Output of a DFT surrogate

Calculations on Cs₂Be₃Se₄ (Ibam) with ML-HSE06 yield an estimated band gap of 3.84 eV.